Estimated by a model fitted to DFT

ML-estimated r2SCAN+rVV10 run on Zn(0001) on N-ended Ti3AlN(111) (antiperovskite structure) (remark: this method has passed no lab check, and failed one on pairs that react) finished: work of separation = 1.69 J/m²
ML-estimated r2SCAN+rVV10 run on P213 RhSi(100) on Pm-3n Nb3Te(100) finished: work of separation = 3.39 J/m²
ML-estimated r2SCAN+rVV10 run on I-42m V3S(110) on Fm-3m Mg2Si(111) (remark: this method failed a lab check: work of separation) finished: work of separation = 1.49 J/m²
ML-estimated r2SCAN+rVV10 run on P4/mmm FePt(101) on P21/m ZrTe3(001) finished: work of separation = 1.19 J/m²
ML-estimated r2SCAN+rVV10 run on BiTi8O7(010) [Cmmm]/ZnCl2(100) [Pna21] interface (remark: this method failed a lab check: work of separation) finished: work of separation = 0.91 J/m²
ML-estimated r2SCAN+rVV10 run on KLaTe2(11-20) [R-3m]/Sr2ZnN2(001) [I4/mmm] interface finished: work of separation = 0.61 J/m²
ML-estimated r2SCAN+rVV10 run on Nb5N6(0001) [P63/mcm]/Th(111) [Fm-3m] interface finished: work of separation = 2.65 J/m²
ML-estimated r2SCAN+rVV10 run on Mo3B2(100) [P4/mbm]/CdGeAs2(101) [I-42d] interface (remark: this method failed a lab check: work of separation) finished: work of separation = 2.88 J/m²
ML-estimated r2SCAN+rVV10 run on Au(100) [Fm-3m]/CuGaO2(11-20) [R-3m] interface (remark: this method failed a lab check: work of separation) finished: work of separation = 1.28 J/m²
ML-estimated r2SCAN+rVV10 run on FeP2(010) [Pnnm]/Si2N2O(110) [Cmc21] interface finished: work of separation = 2.18 J/m²
ML-estimated r2SCAN+rVV10 run on Ni3Sn4(100) [C2/m]/TaRu(110) [P4/mmm] interface finished: work of separation = 3.36 J/m²
ML-estimated r2SCAN+rVV10 run on La2BiO2(101) [I4/mmm]/Co(10-10) [P63/mmc] interface finished: work of separation = 1.88 J/m²